# Learned estimates of DFT results for possibly hypothetical materials (not simulated directly)

When P-421c Pd4S(001) on I4/mmm Sr3Ti2O7(001) is calculated with ML-r²SCAN+rVV10 with HSE06 band edges (remark: this method failed a lab check), the Schottky barrier height for electrons is 1.0 eV.
We ran ML-r²SCAN+rVV10 with HSE06 band edges on the tetragonal Nb5Se4(100)/rhombohedral GeSb2Te4(0001) interface (remark: this method failed a lab check) and found that its Schottky barrier height for electrons is -0.1 eV.